Properties predicted by machine learning for real and hypothetical materials (not simulated directly)

- rubidium tetraselenotungstate [Pnma]: ML-HSE06 predicted energy band gap 2.04 eV
- Fr4K3SiAs3 [Fddd]: ML-HSE06 predicted energy band gap 0.70 eV